Machine-learning estimates, not calculations

zinc-blende GaAs, interstitial Co next to substitutional Ba on the Ga site | ML-hybrid DFT (HSE06) | association energy ((Ba_Ga–Co_i)[1+] from Ba_Ga[0] + Co_i[1+], positive means attraction): 0.33 eV
monoclinic ZrO2, substitutional Ti on the Zr site next to substitutional Fe on the Zr site | ML-estimated hybrid DFT (HSE06) | association energy ((Fe_Zr–Ti_Zr)[1-] from Fe_Zr[1-] + Ti_Zr[0], positive means attraction): 0.09 eV
fluorite-type CaF2 in Fm-3m, cubic, diffusion of interstitial Al, 1- charge state | ML-estimated DFT (r2SCAN) | migration barrier: 0.89 eV
rutile SnO2 in P42/mnm, Hf on Sn's site next to N on O's site | surrogate hybrid DFT (HSE06) | association energy ((Hf_Sn–N_O)[0] from Hf_Sn[0] + N_O[0], positive means attraction): -0.2 eV
2H-MoS2 in P6_3/mmc, hexagonal, S-site vacancy next to substitutional B on the Mo site | ML-predicted hybrid DFT (HSE06) | association energy ((B_Mo–V_S)[2-] from B_Mo[2-] + V_S[0], positive means attraction): 0.97 eV
alpha-Al2O3 in R-3c, rhombohedral, native O interstitial next to interstitial K | surrogate hybrid DFT (HSE06) | association energy ((K_i–O_i)[1+] from K_i[1+] + O_i[0], positive means attraction): 0.39 eV
4H-SiC in P6_3mc, hexagonal, diffusion of interstitial P, 5+ charge state | estimated DFT (r2SCAN) | migration barrier: 2.82 eV
ZrHfO4 in Pc, monoclinic, substitutional Ga on the Hf site next to substitutional Fe on the Zr site, an ordered alloy | estimated hybrid DFT (HSE06) | association energy (neutral pair from neutral constituents, positive means attraction): 0.45 eV